{"compound": "I4/mcm Mo2B(211) on C2/c LiTa3O8(010)", "method": "ML-r²SCAN+rVV10 with HSE06 band edges", "remark": "this method failed a lab check", "electron barrier [eV]": 0.69}
{"compound": "Os (0001)/BaO (001) (rock salt structure)", "method": "ML-r²SCAN+rVV10 with HSE06 band edges", "electron barrier [eV]": 1.96}
{"compound": "Ge22Se78 glass (at.%)", "method": "an ML model of a learned potential", "density [g/cm³]": 3.93}
{"compound": "PbTiO3/AgTaO3 on Ba0.5Sr0.5TiO3(001)", "method": "an ML model of a dielectric-dependent hybrid + SOC", "remark": "this method failed a lab check", "electron barrier from the first layer into the second [eV]": 0.35}
{"compound": "In0.8125Al0.125Ga0.0625As/ZnSe heterojunction, pseudomorphic on GaSb(110)", "method": "ML-HSE06 + SOC", "remark": "this method failed a lab check", "electron barrier from the first layer into the second [eV]": 0.31}
{"compound": "Mn14H14ClNP2S", "space_group": "P-1", "method": "ML-HSE", "estimated band gap [eV]": 2.15}
{"compound": "lanthanum tantalum copper silicide (LaTaCuSi)", "space_group": "Cmmm", "system": "(La_Cu + Cu_La) defect complex, charge: 0", "method": "ML-r²SCAN", "energy to exchange two nearby atoms [eV]": 3.30}
{"compound": "barium aluminum tin sulfide (BaAl4SnS8)", "space_group": "R3", "system": "Al_i", "method": "ML-DD-RSH-CAM", "remark": "further charges may be stable", "transition level above valence band (0/-1) [eV]": 3.19}